Estimated by a model fitted to DFT

PrSF(001) grown on BiInO$_{3}$(110); estimated r2SCAN+rVV10; interfacial work of separation 0.9 J m-2
CaCl$_{2}$(110) grown on La$_{2}$O$_{2}$Te(103); estimated r2SCAN+rVV10; interfacial work of separation 0.7 J m-2
WSi$_{2}$(001) grown on KH(100); estimated r2SCAN+rVV10 (remark: this method failed a lab check: work of separation); interfacial work of separation 0.7 J m-2
Ir$_{2}$P(111) grown on Mg$_{4}$Ta$_{2}$O$_{9}$(0001); estimated r2SCAN+rVV10 (remark: this method failed a lab check: work of separation); interfacial work of separation 0.8 J m-2
Ta$_{5}$B$_{6}$(010) grown on Pt$_{3}$Ge$_{2}$(100); estimated r2SCAN+rVV10; interfacial work of separation 4.4 J m-2
Fm-3m Cu(100) on R-3m RbPrSe2(0001); estimated r2SCAN+rVV10 (remark: this method failed a lab check: work of separation); interfacial work of separation 0.4 J m-2
Cmcm Hf3AlN(010) on Pm-3m AuZn(100); estimated r2SCAN+rVV10; interfacial work of separation 4 J m-2
Ti(0001) grown on Nb$_{3}$Pt(100); estimated r2SCAN+rVV10; interfacial work of separation 4.8 J m-2
CuAl$_{2}$(101) grown on SrNbO$_{3}$(100); estimated r2SCAN+rVV10; interfacial work of separation 1.8 J m-2
Ni(001)/B-type pentoxide-structured Ta$_{2}$O$_{5}$(110); estimated r2SCAN+rVV10 (remark: this method failed a lab check: a work of adhesion's change between two substrates); interfacial work of separation 1.5 J m-2
SrCN$_{2}$(01$\bar{1}$2) grown on GeSe(100); estimated r2SCAN+rVV10; interfacial work of separation 0.4 J m-2
BaZnOS(011) grown on NaYS$_{2}$(0001); estimated r2SCAN+rVV10; interfacial work of separation 1.1 J m-2